These calculated values have been blurred a little, so none is exact.

Question: For the Ge/Si(001) heterostructure with an interfacial Ge or Si atom replaced by Mg (1.69×10¹⁴ atoms/cm²), what is the energy relative to the main interface site (in place of Ge, in the second atomic layer of Ge) in approximate DFT-HSE06? Answer: about 0.0 eV.
Estimated metastable transition level above valence band (0/-1) for the (F$_{\mathrm{O}}$ + Ga$_{\mathrm{Hf}}$) complex in monoclinic HfZrO$_{4}$ (#7, ordered alloy structure) (approximate DFT-HSE06): about 5.09 eV.
What does approximate DFT-HSE06 give for the metastable transition level below conduction band (+1/0) of a V$_{\mathrm{O}}$ center in rutile GeO$_{2}$ (#136)? about 1.32 eV.
With approximate DFT-r2SCAN, the vacancy formation energy for diffusion of Au-site Ti via Au vacancies in cubic Au (#225, fcc) is 0.67 eV.
Property: binding energy (positive if they attract) (C_N(-1) + v_B(-2) → C_N–v_B(-3)); system: the (C$_{\mathrm{N}}$ + V$_{\mathrm{B}}$) complex in cubic BN (#216) (remark: C_N–v_B(-3) may not be converged; C_N–v_B can rearrange into a lower defect); approximate DFT-HSE06 value: about -0.89 eV.
The approximate DFT-r2SCAN number for the binding energy (positive if they attract) (N_O(+2) + v_O(+2) → N_O–v_O(+4)) of the (N$_{\mathrm{O}}$ + V$_{\mathrm{O}}$) complex in rutile GeO$_{2}$ (remark: N_O–v_O(+4) may not be converged) is -0.20 eV.
For diffusion of N-site C via N vacancies in hexagonal BN (#194, hexagonal, charge state 0), the approximate DFT-HSE06 migration barrier (in all three dimensions) is about 6.19 eV.
The approximate DFT-HSE06 value of the metastable transition level below conduction band (+3/+2) for the (F$_{\mathrm{N}}$ + H$_{\mathrm{i}}$) complex in wurtzite GaN (#186) is 0.73 eV.
For the segregation energy from the bulk for a substitutional phosphorus impurity at the a-Ti$_{0.50}$(Si,Ge)0.50-on-Si$_{0.5}$Ge$_{0.5}$ contact (sample 12, atomic plane 3, Si site 2, first shell of 2 Ge and 2 Si), the approximate r²SCAN (Ansatz, unrelaxed) value is -0.57 eV.
Within the approximate DFT-r2SCAN approximation, the partition energy (inside Si0.5Ge0.5 less inside Si) for Zn substituting for Ge or Si at the Si$_{0.5}$Ge$_{0.5}$/Si(001) heterointerface (1.69×10¹⁴ atoms/cm²) (remark: the alloy is an ordered stand-in) takes the value about -0.49 eV.
[approximate PBE0] The binding energy (positive if they attract) (N_O(-1) + H_i(-1) → N_O–H_i(-2)) for the (N$_{\mathrm{O}}$ + H$_{\mathrm{i}}$) complex in cubic Y$_{2}$O$_{3}$ (#206) is 0.04 eV.
With the approximate DFT-r2SCAN functional, the segregation energy (from the interior of Al0.25Ga0.75As) for the Al$_{0.25}$Ga$_{0.75}$As/GaAs(001) heterojunction with an interfacial H interstitial (1.56×10¹⁴ atoms/cm²) works out to about 0.0 eV.
